Wherever a method is named below, the value is a machine-learned estimate of what it would give, not a calculation or measurement. Some random noise has been added.

[ML-estimated HSE06] The complex binding energy (neutral pair from neutral constituents, energy cost of separating the pair) for Ag incorporated on the Al sublattice neighboring C incorporated on the O sublattice (Ag(Al)–C(O)) in theta-Al2O3 is about 1.4 eV.
The ML-estimated HSE06 result for the pairing energy (positive means attraction) for neutral defects of a Ba-on-B substitution next to C in an interstitial position (Ba_B–C_i) in cubic BAs is 1.35 eV.
The table lists the ML-estimated HSE06 E$_{bind}$ for neutral defects (positive means attraction) for a nearest-neighbor C$_{S}$–Va$_{S}$ pair in 2H-WS$_{2}$ (P6$_{3}$/mmc) as about 1.41 eV.
For reference, the ML-estimated HSE06 binding energy Eb (neutral pair from neutral constituents, positive if bound) for the As_N–Va_N center in β-Si3N4 is about 1.1 eV.
